Learned estimates of DFT results for real and hypothetical materials (not calculations)

Calculations on Cl solute in Al at 600 K with ML-r2SCAN meta-GGA yield a Gibbs free energy of grain boundary segregation of -1.41 eV.
Calculations on LiVP2S6 (C2) with ML-r²SCAN+rVV10 yield a me* of 7.6 m0.
With an ML model of a dielectric-dependent hybrid + SOC, we obtain for the Sr0.5Ba0.5HfO3–BaTi0.75Sn0.25O3 heterointerface on NaTa0.25Nb0.75O3(001) (remark: this method failed a lab check) a valence band discontinuity ΔEv (positive if higher in Ba0.5Sr0.5HfO3) of -0.37 eV.
Calculations on cubic intermetallic TiAl3Ir4Rh24 (P-43m, #215) with ML-r2SCAN meta-GGA yield a plasma energy ħω_p (r2SCAN) of 4.54 eV.
Calculations on amorphous calcium lanthanum yttrium oxide (Ca0.74La0.13Y0.13O1.13) with ML-r²SCAN+rVV10 (remark: a learned potential made the glass) yield a formation energy E_f of -3.17 eV/atom.
Calculations on a-Sb-Se-Ag (28 at.% Se and 26 at.% Ag, balance Sb) with ML-r²SCAN+rVV10 (remark: a learned potential made the glass) yield a tensile modulus of 34.1 GPa.
With ML-r²SCAN+rVV10, we obtain for Ag(001) on top of B-terminated aluminium diboride-type AlB2(0001) (remark: this method failed a lab check) a W_sep of 2.25 J/m2.
With ML-r²SCAN+U, we obtain for tetragonal ZrCuO4 (zirconium copper oxide) (I41/a, #88) a me* of 1.69 m0.
With ML-r²SCAN and HSE06, we obtain for SrMnAsCl (P4/nmm) a static dielectric constant κ of 11.3.
Calculations on the (01-1) surface of InNi3Sn4S10 (P1) with ML-RPBE yield an adsorption energy of atomic hydrogen at the GGA-RPBE level of -0.26 eV.
With ML-r2SCAN meta-GGA, we obtain for amorphous gallium zinc zirconium indium oxide (Ga0.65Zn0.18Zr0.12In0.05O1.47) (remark: a learned potential made the glass) a dielectric constant κ (static) of 13.2.
Calculations on the (110) surface plane of orthorhombic ScTi2Si2 (scandium titanium silicide) (Pmm2, #25) with ML-r2SCAN meta-GGA yield an E_vac − EF of 3.65 eV.
Calculations on amorphous Cu54Al20B14Ti12 oxide with ML-r²SCAN+rVV10 (remark: a learned potential made the glass) yield a formation energy E_f of -2.13 eV/atom.
Calculations on HfRh3 on Cd2SeTe(001) with ML-r²SCAN with HSE06 band edges (remark: this method failed a lab check) yield a φBn of 0.08 eV.
With ML-r2SCAN meta-GGA, we obtain for In/Si site exchange in monoclinic In7SeSi (P21/m, #11) (charge: 0) a formation energy of a close antisite pair of 0.27 eV.
With ML-r²SCAN+rVV10, we obtain for an Y(10-10) contact to 1L PbI2 an unrelaxed work of adhesion of 3.29 J/m2.
Calculations on orthorhombic Rh3Si4 (rhodium silicide) (Pnma, #62) with ML-PBEsol + SOC yield a ρ(300 K) of 42.3 uOhm cm.
Calculations on a neutral Se monovacancy (V_Se) in orthorhombic La2CuZnSe5 (lanthanum copper zinc selenide) (Cmc21, #36) (Se-rich) with ML-r2SCAN meta-GGA yield an energy of formation of 0.70 eV.
Calculations on orthorhombic intermetallic La2Pd9In (Cmmm, #65) with ML-r2SCAN meta-GGA yield a predicted energy band gap of 0.00 eV.
Calculations on Co on Sn's site in CdCu2SnSe2S2 (Cm) with ML-r²SCAN with HSE06 band edges (remark: further charges may be stable) yield an acceptor ionization energy (0/-1) of 0.34 eV.
With ML-r2SCAN meta-GGA, we obtain for a PtSb/O-terminated diamond(111) Schottky junction an areal energy density of the interface of -1.50 J/m2.
Calculations on the rhombohedral AgScO2(01-12)/hexagonal MoTe2(0001) interface with ML-r²SCAN+rVV10 (remark: this method failed a lab check) yield a W_sep of 0.46 J/m2.
Calculations on the cubic HfC(100)/cubic Si(100) interface with ML-r²SCAN+rVV10 with HSE06 band edges (remark: this method failed a lab check) yield a φBn of 0.51 eV.
Calculations on cubic AgHgF3 (silver mercury fluoride) (P213, #198) with ML-r2SCAN meta-GGA (remark: without LO-TO splitting) yield a highest optical phonon frequency at Γ of 394 cm^-1.
With ML-r²SCAN with HSE06 band edges, we obtain for a H monovacancy (V_H) in monoclinic AcClH2O2 (P21/m, #11) (remark: further charges may be stable) an acceptor ionization energy (0/-1) of 1.86 eV.
With ML-r2SCAN meta-GGA, we obtain for the (101) surface plane of tetragonal CsOs16Sb2Si14 (I4/mmm, #139) an E_vac − EF of 4.40 eV.
Calculations on amorphous Zn54Sn19Ga16Ge11 oxide with ML-r2SCAN meta-GGA (remark: a learned potential made the glass) yield a dielectric constant κ (static) of 12.9.
Calculations on SiO2/HfO2 (amorphous, oxide dipole layer with B/Pm = 75/25) with ML-r2SCAN meta-GGA (remark: a learned potential made the glass; this method failed a lab check; the HfO2 is largely crystalline) yield a threshold voltage shift of -0.295 V.
Calculations on rhombohedral RbSrI3 (rubidium strontium iodide) (R-3, #148) with ML-r2SCAN meta-GGA yield a mean κ_lat at 300 K with no phonon–isotope scattering (r2SCAN phonon BTE) of 0.41 W m-1 K-1.
Calculations on TiAl(101) on top of lithiophosphate-type Li3PO4(010) with ML-r²SCAN+rVV10 (remark: this method failed a lab check) yield a W_sep of 0.66 J/m2.
With ML-r2SCAN meta-GGA, we obtain for the (123) surface plane of orthorhombic intermetallic Y6Au2Zn (Immm, #71) an E_vac − EF of 3.33 eV.
Calculations on a neutral Au monovacancy (V_Au) in monoclinic intermetallic IrAu5Zn6 (C2/m, #12) (Au-rich) with ML-r2SCAN meta-GGA yield an energy of formation of 0.43 eV.